Estimated by a model fitted to DFT

| Formula | Symmetry | Case | Method | Remark | Result |
|---|---|---|---|---|---|
| wurtzite ZnO | P63mc | Fe on Zn's site next to Li on Zn's site | surrogate hybrid DFT (HSE06) | - | binding energy (positive = bound) for neutral pair from neutral constituents 2.25 eV |
| calcium fluoride CaF₂ | Fm3̄m, No. 225 | diffusion of interstitial Nb, fluorite-type, +2 charge state | ML-DFT (r2SCAN) | - | migration barrier 2.38 eV |
| diamond (C) | - | S substitutional next to an interstitial N atom (S_C–Nᵢ) | ML-hybrid DFT (HSE06) | - | binding energy (positive = bound) for S_C[0] + Nᵢ[-1] ⇌ (S_C–Nᵢ)[-1] 2.37 eV |
| CuAu-I ordered InGaAs2 | P-4m2 | F on As's site next to Sn on Ga's site, an ordered alloy | surrogate hybrid DFT (HSE06) | - | binding energy (positive = bound) for F_As[0] + Sn_Ga[+1] ⇌ (F_As–Sn_Ga)[+1] 0.73 eV |
| beta-Si₃N₄ | - | O atom occupying a N lattice site next to a Se atom occupying a N lattice site (ON–SeN) | ML-hybrid DFT (HSE06) | - | binding energy (positive = bound) for EF at the CBM 0.14 eV |
| alpha-Al₂O₃ | R3̄c, No. 167 | Mn atom occupying an Al lattice site next to a Zr atom occupying an Al lattice site (MnAl–ZrAl) | ML-hybrid DFT (HSE06) | - | binding energy (positive = bound) for Mn_Al[-2] + Zr_Al[-1] ⇌ (Mn_Al–Zr_Al)[-3] 0.48 eV |
| monoclinic Ga₂O₃ | - | Ga vacancy next to an interstitial vanadium atom | ML-hybrid DFT (HSE06) | - | binding energy (positive = bound) for V_Ga[-1] + vanadiumᵢ[+2] ⇌ (V_Ga–vanadiumᵢ)[+1] 4.73 eV |
| alpha-GaN | - | C atom occupying a Ga lattice site next to a P atom occupying a Ga lattice site (CGa–PGa) | surrogate hybrid DFT (HSE06) | shallow levels aren't counted | ε(+3/+1) − Ev 2.26 eV |
| monoclinic ZrO2 | P21/c | Ba on Zr's site next to interstitial Cu | estimated hybrid DFT (HSE06) | - | binding energy (positive = bound) for neutral pair from neutral constituents 4.95 eV |
| 4H-SiC | - | interstitial Mn atom next to an interstitial Na atom (Mnᵢ–Naᵢ) | ML-hybrid DFT (HSE06) | shallow levels aren't counted | ε(+2/+1) − Ev 1.6 eV |
| α-quartz GeO2 | P3121 | Hf on Ge's site next to interstitial Fe | surrogate hybrid DFT (HSE06) | shallow levels aren't counted | ε(+1/0) − Ev 3.74 eV |
| yttrium oxide Y₂O₃ | Ia3̄, No. 206 | diffusion of interstitial B, bixbyite, +1 charge state | surrogate hybrid DFT (HSE06) | - | migration barrier 1.52 eV |
| tungsten sulfide WS₂ | P6₃/mmc, No. 194 | diffusion of interstitial P, bulk 2H, -1 charge state | ML-estimated DFT (r2SCAN) | - | migration barrier 1.14 eV |
| wurtzite AlN | P63mc | In on Al's site next to interstitial Li | surrogate hybrid DFT (HSE06) | - | binding energy (positive = bound) for EF at the CBM 0.81 eV |
| indium gallium zinc oxide InGaZnO₄ | P2/m, No. 10 | Al atom occupying an In lattice site next to a S atom occupying an O lattice site (AlIn–SO), ordered mixed crystal | ML-estimated hybrid DFT (HSE06) | - | binding energy (positive = bound) for Al_In[0] + S_O[0] ⇌ (Al_In–S_O)[0] 0.2 eV |
| indium oxide In₂O₃ | Ia3̄, No. 206 | diffusion of interstitial Zr, bixbyite, +2 charge state | ML-hybrid DFT (HSE06) | - | migration barrier 1.82 eV |
| monoclinic HfO₂ | P2₁/c, No. 14 | Ca atom occupying a Hf lattice site next to an interstitial Ni atom (Ca_Hf–Niᵢ) | ML-predicted hybrid DFT (HSE06) | - | binding energy (positive = bound) for Ca_Hf[-2] + Niᵢ[+2] ⇌ (Ca_Hf–Niᵢ)[0] 1.49 eV |
| molybdenite (MoS₂) | P6₃/mmc, No. 194 | interstitial Be atom next to an interstitial Cl atom (Beᵢ–Clᵢ) | surrogate hybrid DFT (HSE06) | - | binding energy (positive = bound) for neutral pair from neutral constituents 1.02 eV |
| cubic Sc₂O₃ | - | O vacancy next to an interstitial K atom (V_O–Kᵢ) | estimated hybrid DFT (HSE06) | - | binding energy (positive = bound) for V_O[0] + Kᵢ[+1] ⇌ (V_O–Kᵢ)[+1] 0.61 eV |
| zinc-blende InP | - | Ca atom occupying an In lattice site next to P on the In site (CaIn–PIn) | ML-hybrid DFT (HSE06) | shallow levels aren't counted | Ec − ε(0/-1) 0.02 eV |
| zinc-blende SiGe | F4̄3m, No. 216 | Be atom occupying a Ge lattice site next to a Si vacancy (BeGe–VSi), ordered mixed crystal | surrogate hybrid DFT (HSE06) | shallow levels aren't counted | acceptor ionization energy (0/-1) 0.32 eV |
| zinc-blende AlAs | - | Ba atom occupying an Al lattice site next to an Al vacancy (BaAl–VAl) | ML-hybrid DFT (HSE06) | shallow levels aren't counted | ε(+1/0) − Ev 0.5 eV |
| quartz (SiO₂) | P3₂21, No. 154 | I atom occupying an O lattice site next to a Zn atom occupying a Si lattice site (IO–ZnSi) | estimated hybrid DFT (HSE06) | - | binding energy (positive = bound) for neutral pair from neutral constituents 7.33 eV |
| diamond cubic Si | Fd-3m | Ca on Si's site next to interstitial Ni | ML-hybrid DFT (HSE06) | shallow levels aren't counted | acceptor ionization energy (0/-1) 0.88 eV |
| anatase TiO2 | I41/amd | Br on O's site next to interstitial K | ML-estimated hybrid DFT (HSE06) | - | binding energy (positive = bound) for Br_O[+1] + Kᵢ[+1] ⇌ (Br_O–Kᵢ)[+2] -0.1 eV |
| sinoite (Si₂N₂O) | - | Lu atom occupying a Si lattice site next to a Sn atom occupying a Si lattice site (LuSi–SnSi) | estimated hybrid DFT (HSE06) | shallow levels aren't counted | ε(+1/0) − Ev 0.54 eV |
| tetragonal SrTiO₃ | - | La atom occupying a Sr lattice site next to a Zr atom occupying a Sr lattice site (LaSr–ZrSr) | ML-hybrid DFT (HSE06) | - | binding energy (positive = bound) for La_Sr[+1] + Zr_Sr[+1] ⇌ (La_Sr–Zr_Sr)[+2] -0.14 eV |
| tin oxide SnO | P4/nmm, No. 129 | diffusion of interstitial Ti, tetragonal, neutral | ML-predicted DFT (r2SCAN) | - | migration barrier 1.06 eV |